The numbers that follow are not calculations or measurements: all are machine-learned estimates of what the specified method would give. Some random noise has been added.

In ML-estimated r2SCAN, the segregation energy per atom (most stable interface position minus a position inside the semiconductor) associated with Si on the Ge sublattice at the plane of contact between YPb3 (relaxed from COD 1522335) and Ge(001) (remark: an idealized interface) is -0.08 eV.
Within the ML-estimated r2SCAN approximation, the dopant segregation energy (positive if the dopant prefers the semiconductor interior to every interface site) for an interface between PdH (relaxed from COD 1539199) and Si(111) containing one Se atom in place of a host Si atom (remark: an idealized interface) takes the value about -2.0 eV.
Property: energy of segregation (dopant at the optimal interface site minus dopant in the semiconductor); system: Os on Ge(111) with substitutional Ga at the interface (remark: an idealized interface); ML-estimated r2SCAN value: -0.7 eV.
Method: ML-estimated r2SCAN; property: segregation energy (dopant energy at the best interface site minus that inside the semiconductor); structure: an extra Cl atom between lattice sites in the interfacial region of NiAs/SiGe(001) (remark: an idealized interface); value: -3.3 eV.
Evaluating the best-site segregation energy for vanadium at an interstitial site at the interface of CaGe (CrB type) on Ge(110) (remark: an idealized interface) with ML-estimated r2SCAN gives about -1.5 eV.
The short answer is that the ML-estimated r2SCAN interfacial dopant segregation energy for Y5Si3 (Mn5Si3 type) on Ge(001) with interstitial Pt at the interface (remark: an idealized interface) is -4.6 eV.
Here the segregation energy for the P_Ge substitutional defect in the interfacial region of amorphous TiO2/Ge(001) (remark: an idealized interface; a learned potential made the glass) is given by ML-estimated r2SCAN as -1.5 eV.
